CuMg2WO6 in P1 was studied in ML-r2SCAN meta-GGA, where its electron effective mass equals 7.1 electron masses.
Within ML-r2SCAN meta-GGA, Se9Be2Ge2As2 in Fmm2 is found to have a shear modulus of 14.2 GPa.
Within an ML model of a learned potential, amorphous Sb86Y14 oxide is found to have a density of 4.51 g/cm³.
Within ML-r²SCAN+rVV10, CsNdZnTe3 in Cmcm (remark: without LO-TO splitting) is found to have a highest zone-center phonon of 183 cm⁻¹.
BeAl2O4 (101) covered by Na (110) was studied in ML-r²SCAN+rVV10 with HSE06 band edges, where its electron barrier equals 3.49 eV.
amorphous aluminum zinc hafnium oxide (Al0.35Zn0.33Hf0.32O1.495) was studied in ML-r²SCAN with HSE06's shift (remark: a learned potential made the glass; this method failed a lab check), where its predicted Tauc gap equals 4.70 eV.
Within ML-r²SCAN+rVV10, FeCo3Ge2 in C2/m is found to have a bulk modulus of 184 GPa.
Within ML-r2SCAN meta-GGA, CaSn3 on ZnO(10-10) is found to have an interface energy of -1.21 J/m².
Within ML-HSE06+SOC, AlP/AlGaAs (Al content 25%), coherently strained to (110)-oriented GaAs (remark: this method failed a lab check) is found to have an electron barrier from the first layer into the second of 0.39 eV.
NaFO2·3H2O in P-1 was studied in ML-HSE06 hybrid DFT, where its electronic permittivity equals 2.02.
Within ML-r2SCAN meta-GGA, Mo-B-Zr amorphous alloy (15 at.% B and 11 at.% Zr, balance Mo) (remark: a learned potential made the glass) is found to have a formation energy of 0.13 eV/atom.
CrCoNi in Imm2 was studied in ML-r2SCAN meta-GGA, where its plasma frequency equals 3.21 eV.
Within ML-r2SCAN meta-GGA, a V3B2/CdTe (110) stack is found to have an interface energy of 1.87 J/m².
LiCl (110) covered by Ta (110) was studied in ML-r²SCAN+rVV10 with HSE06 band edges, where its electron barrier equals 3.00 eV.
Within ML-r2SCAN meta-GGA, V32Mo2N35 in Cmmm is found to have a predicted band gap of 0.00 eV.
Within ML-r²SCAN+rVV10, ML GeS in contact with CoSi2 (111) is found to have a unrelaxed work of separation of 1.18 J/m².